ML-r²SCAN+rVV10 gives trigonal ZnLiSO5 in P3, trigonal a formation energy of -1.6 eV per atom.
ML-r²SCAN+rVV10 gives monoclinic sodium orthotantalate (Na3TaO4) in C2/c, monoclinic a formation energy of -2.6 eV per atom.
ML-r2SCAN meta-GGA gives B4N2Se3 in C2/m a formation energy of -0.8 eV per atom.
ML-r²SCAN+U predicts that trigonal Mo6Sn2V5O22 in P-3, trigonal has a formation energy of -2.1 eV per atom.
ML-r2SCAN meta-GGA predicts that orthorhombic Al2Au7Cu2 in Amm2, orthorhombic has a formation energy of -0.2 eV per atom.
ML-r2SCAN meta-GGA predicts that rhombohedral ErYP2 in R-3m, rhombohedral has a formation energy of -1.9 eV per atom.
ML-r2SCAN meta-GGA predicts that CoTi(PO4)2 in P1 has a formation energy of -2.5 eV per atom.
ML-r2SCAN meta-GGA predicts that cubic AuIrNiCoBe2 in Fm-3m, cubic has a formation energy of -0.2 eV per atom.